{"compound": "amorphous Sc0.95Ge0.05O1.52", "method": "ML-r²SCAN+rVV10", "remark": "a learned potential made the glass", "Young modulus [GPa]": 136}
{"compound": "hexagonal Zr5Al3Sn15Bi18", "space_group": "P6_3/mcm", "system": "(11-22) surface", "method": "ML-r²SCAN+rVV10", "electron work function [eV]": 4.21}
{"compound": "trigonal La5Sb7P6Pd15Rh3", "space_group": "P-3m1", "method": "ML-r²SCAN", "electrical resistivity at 300 K [μΩ-cm]": 70}
{"compound": "hexagonal Ru3Co", "space_group": "P6/mmm", "system": "(10-11) surface", "method": "ML-r²SCAN+rVV10", "surface energy γ [J/m2]": 3.24}
{"compound": "SmPt2Zn3", "space_group": "P6/mmm", "system": "(11-21) surface", "method": "ML-RPBE", "OH adsorption energy (RPBE) [eV]": -1.02}
{"compound": "CaGa2Se4", "space_group": "Fddd", "system": "Ga on Ca's site", "method": "ML-DD-RSH-CAM", "remark": "further charges may be stable", "(0/1−) level relative to the valence band maximum [eV]": 1.32}
{"compound": "triclinic Zn3Ga4V6O24", "space_group": "P-1", "method": "ML-HSE06", "electronic part of the relative permittivity (ε_el)": 3.84}
{"compound": "monoclinic Pt4SnGe3", "space_group": "Pm", "method": "ML-r²SCAN", "ΔH_f [eV atom⁻¹]": -0.48}
{"compound": "monoclinic LuTaO4", "space_group": "P2/c", "system": "O diffusion via vacancies, ion charge: -2, path: the easiest", "method": "ML-r²SCAN on a learned potential's paths", "migration barrier [eV]": 0.94}
{"compound": "triclinic B11H11IN2O2", "space_group": "P-1", "method": "ML-r²SCAN+rVV10", "electron effective mass [mₑ]": 5.7}
{"compound": "amorphous Al0.73P0.15H0.12 (2.090 g/cc)", "method": "ML-r²SCAN+rVV10", "remark": "a learned potential made the glass", "E_form [eV atom⁻¹]": -0.06}
{"compound": "orthorhombic SrNd2O4", "space_group": "Pnma", "method": "ML-HSE06", "electronic part of the relative permittivity (ε_el)": 3.86}
{"compound": "K2LaYTe4", "space_group": "Pbcn", "method": "ML-HSE06", "predicted electronic band gap [eV]": 2.15}
{"compound": "orthorhombic MgHgTe2", "space_group": "Fdd2", "system": "Mg and Te on each other's sites, charge: 0", "method": "ML-r²SCAN+rVV10", "formation energy of a close antisite pair [eV]": 3.92}
{"compound": "InTeBr bilayer", "method": "ML-r²SCAN+rVV10", "remark": "this method failed a lab check", "work of separation [J/m2]": 0.203}
{"compound": "triclinic LiBaP3O9·3H2O", "space_group": "P-1", "method": "ML-r²SCAN", "shear elastic modulus [GPa]": 16.6}
{"compound": "HfSe2Cl2 bilayer", "method": "ML-r²SCAN+rVV10", "remark": "this method failed a lab check", "work of separation [J/m2]": 0.234}
{"compound": "Ho8Cr7WO32", "space_group": "I222", "method": "ML-r²SCAN+U", "remark": "4f levels left out", "predicted electronic band gap [eV]": 0.39}
{"compound": "cubic N2AgBi", "space_group": "Fm-3m", "system": "(110) surface", "method": "ML-r²SCAN", "electron work function [eV]": 4.29}
{"compound": "tetragonal Ba2LaNbO6", "space_group": "I4/m", "method": "ML-r²SCAN", "electron effective mass [mₑ]": 0.82}
{"compound": "largely disordered Ni3Hf on amorphous ZrO2", "method": "ML-r²SCAN", "remark": "a learned potential made the glass; this method failed a lab check", "effective work function of the metal on the dielectric [eV]": 3.82}
{"compound": "rhombohedral Ca3TaNb11Cu6Au3", "space_group": "R-3m", "method": "ML-r²SCAN", "shear elastic modulus [GPa]": 39.1}
{"compound": "Nb3Ga2 on an AlGaSb2(001) substrate", "method": "ML-r²SCAN with HSE06 band edges", "remark": "this method failed a lab check", "electron injection barrier [eV]": 0.57}
{"compound": "cubic BaMgBe5Te7", "space_group": "Fm-3m", "system": "Be_{i} center", "method": "ML-r²SCAN+rVV10 with HSE06 band edges", "remark": "further charges may be stable", "(1+/0) level relative to the valence band maximum [eV]": 1.44}